Approximate values: calculated results with some random noise added.

Evaluating the energy change on segregation from the bulk for B substituting for Si in plane 3 (site 1, 4 Si neighbors) at the a-Ti0.50Si0.50/Si interface, sample 11 with approximate r2SCAN (Ansatz, unrelaxed) gives -0.74 eV.
The approximate r2SCAN (VASP, relaxed) data give the energy change on segregation from the bulk for the As-doped a-Ti0.50Si0.50/Si contact (wide-cell sample 10, dopant on Si site 1 in plane 4, with 4 Si neighbors) as -0.5 eV.
Note that the approximate r2SCAN (VASP, relaxed) energy change on segregation from the bulk for Sb in a void on the film side of the a-Ti0.50Si0.50/Si interface (wide sample 7, site 2, coordinated by 3 Ti and 6 Si) is about -0.61 eV.
The approximate HSE06 (VASP, unrelaxed) prediction for the energy change on segregation from the bulk of P_Ge at the a-Ti0.50(Si,Ge)0.50/Si0.5Ge0.5 contact (plane 3, site 4, 3 Ge + 1 Si neighbours, sample 4) is about -0.6 eV.
For a system consisting of B substituting for Si in plane 5 (site 1, 4 Si neighbors) at the a-Ti0.50Si0.50/Si interface, sample 3, the approximate r2SCAN (VASP, relaxed, k points: 6) energy change on segregation from the bulk is -0.6 eV.
The approximate r2SCAN (VASP, unrelaxed, k points: 4) result for the energy change on segregation from the bulk of As substituting for Ge in plane 3 (site 1, 4 Ge neighbors) at the a-Ti0.50Ge0.50/Ge interface, sample 2 is -0.5 eV.
For the energy change on segregation from the bulk of the Se-doped a-Ti0.50Si0.50/Si contact (wide-cell sample 1, dopant on Si site 1 in plane 3, with 4 Si neighbors), approximate r2SCAN (VASP, relaxed) yields -0.13 eV.
For a system consisting of arsenic incorporated in the film on the silicon site surrounded by 1 titanium and 3 silicon atoms (site 1) in sample 4 of silicon contacted with amorphous Ti0.50Si0.50, the approximate HSE06+SOC energy change on segregation from the bulk is about -0.74 eV.
Property: energy change on segregation from the bulk; system: substitutional P on Si site 3 (2 Ti, 1 Ge and 2 Si neighbors) in plane 1 of the amorphous Ti0.50(Si,Ge)0.50/Si0.5Ge0.5 interface (sample 16); approximate r2SCAN (VASP, relaxed) value: about -1.57 eV.
For As for Si in plane 1 (site 3, with 6 Ti and 2 Si as neighbours) at a contact of amorphous Ti0.50Si0.50 on Si, sample 11, we find the approximate r2SCAN (Ansatz, on VASP's structure) energy change on segregation from the bulk to be -0.9 eV.
Approximate r2SCAN (VASP, unrelaxed) | substitutional B on Ge site 3 (4 Ti and 3 Si neighbors) in the amorphous Ti0.50(Si,Ge)0.50 contact film on Si0.5Ge0.5 (wide sample 3) | energy change on segregation from the bulk | about -0.95 eV
At the approximate r2SCAN (VASP, relaxed) level, the energy change on segregation from the bulk for substitutional Ga on Si site 2 (2 Ti and 2 Si neighbors) in layer 1 of the a-Ti0.50Si0.50/Si interface (sample 10) is about -1.18 eV.
According to approximate r2SCAN (Ansatz, unrelaxed), the energy change on segregation from the bulk for substitutional P on Si site 6 (4 Ti, 1 Ge and 1 Si neighbors) in the amorphous Ti0.50(Si,Ge)0.50 contact layer on Si0.5Ge0.5 (sample 12) equals -1.32 eV.
Approximate HSE06 (Ansatz, unrelaxed) puts the energy change on segregation from the bulk for substitutional P on Si site 3 (1 Ge and 3 Si neighbours) in plane 5 of the a-Ti0.50(Si,Ge)0.50/Si0.5Ge0.5 contact (wide sample 3) at -0.67 eV.
Turning to an amorphous Ti0.33(Si,Ge)0.67 contact on Si0.5Ge0.5 (sample 4) with the Ge atom at site 4 of layer 3 (coordinated to 1 Ti, 1 Ge and 3 Si) replaced by In, the approximate r2SCAN (Ansatz, unrelaxed, spin orbit: False) energy change on segregation from the bulk amounts to -0.73 eV.
Approximate r2SCAN (VASP, relaxed) energy change on segregation from the bulk for substitutional P on Si site 1 (1 Ti and 4 Si neighbors) in layer 2 of the a-Ti0.50Si0.50/Si interface (sample 7): about -0.4 eV.
